Ba$_9$Ge$_3$N$_{10}$ (P6$_3$/m, no. 176)
functional: ML-r2SCAN
bulk modulus: 55 GPa

Pd$_6$BiTa$_4$ (Fmm2, no. 42)
functional: ML-r2SCAN
bulk modulus: 172 GPa